Estimated by a model fitted to DFT

We ran ML-estimated r2SCAN+rVV10 on orthorhombic AuSn4(001) on rhombohedral SnSb2Te4(0001) (remark: this method failed a lab check: work of separation) and found that its work of separation is 0.41 J/m².
We ran ML-estimated r2SCAN+rVV10 on cubic SrMg(111) on orthorhombic TiGe2(010) and found that its work of separation is 1.72 J/m².
We ran ML-estimated r2SCAN+rVV10 on SiC(110) [F-43m] on cubic SrN2O6(100) and found that its work of separation is 1.17 J/m².
When face-centered cubic Rh(110) on hexagonal Be(0001) is calculated with ML-estimated r2SCAN+rVV10, the work of separation is 4.79 J/m².
We ran ML-estimated r2SCAN+rVV10 on tetragonal Nb4N5(100) on orthorhombic YSi(111) and found that its work of separation is 2.1 J/m².
When I4/mcm Ta2Si(101) on P6/mmm NbAu2(10-10) is calculated with ML-estimated r2SCAN+rVV10, the work of separation is 4.58 J/m².
We ran ML-estimated r2SCAN+rVV10 on cubic Co2MnGa(110) on NaCl-type TbAs(100) and found that its work of separation is 2.17 J/m².
We ran ML-estimated r2SCAN+rVV10 on trigonal Co2AlSi2(11-20) on tetragonal Ti5Si4(101) and found that its work of separation is 3.25 J/m².
When trigonal TiSe2(0001) on pyrochlore Bi2Ru2O7(100) is calculated with ML-estimated r2SCAN+rVV10, the work of separation is 0.61 J/m².
We ran ML-estimated r2SCAN+rVV10 on rhombohedral NaInS2(10-14) on t-HfO2(001) and found that its work of separation is 0.61 J/m².
We ran ML-estimated r2SCAN+rVV10 on cubic V3Sb(100) on hexagonal NbSe2(0001) and found that its work of separation is 2.03 J/m².
When cubic Mo3Si(111) on hexagonal Hf2S(0001) is calculated with ML-estimated r2SCAN+rVV10, the work of separation is 4.78 J/m².